Provenance: each value below was estimated by a machine-learned model emulating the named method, and none was calculated or measured. Some random noise has been added.

Turning to a single Se4V defect in Ge after capturing the Au_i defect (remark: all defects neutral), the ML-hybrid DFT (HSE06) interstitial-to-cluster binding energy amounts to 1.8 eV.
ML-hybrid DFT (HSE06) | a vacancy decorated with two S and one Ga on adjacent substitutional sites in diamond cubic Si (Fd-3m) (remark: all defects neutral) | overall binding energy | about 7.1 eV
ML-hybrid DFT (HSE06) | one W atom in an interstitial position held at the P3V complex in Si | neutral-interstitial binding energy | about 2.7 eV
With ML-hybrid DFT (HSE06), the E<sub>b</sub> (isolated defects minus complex) for neutral pair from neutral constituents for Bi on Si's site next to Hf on Ge's site in zinc-blende SiGe (F-43m, an ordered alloy) is 1.4 eV.
The predicted trapping energy (energy released when the neutral cluster binds one more neutral interstitial) for the complex formed when the Ta_i defect joins a dopant-vacancy complex of composition Se2V in Si, using ML-hybrid DFT (HSE06), is 1.3 eV.
Method: ML-hybrid DFT (HSE06); property: interstitial trapping energy (energy before capture minus energy after, neutral charge states throughout); structure: one Li atom in an interstitial position held at a dopant-vacancy complex of composition Al4V in Si-I; value: 1.09 eV.
Note that the ML-hybrid DFT (HSE06) binding energy (positive if they attract) (between neutral defects) for a defect pair of a carbon-on-germanium substitution and an antimony-on-germanium substitution in zinc blende GeSi (an ordered alloy) is 0.39 eV.
The predicted stepwise interstitial binding energy for the complex formed when interstitial Mn joins a cluster of one Ga substituted next to a vacancy in α-germanium (remark: all defects neutral), using ML-hybrid DFT (HSE06), is 3.6 eV.
Note on a pair made of a Mn interstitial and Ge-site N (Mnᵢ–N_Ge) in zinc-blende Si₀.₅Ge₀.₅ (ordered mixed crystal): binding energy for neutral defects (positive = bound) with ML-hybrid DFT (HSE06) is 2.2 eV.
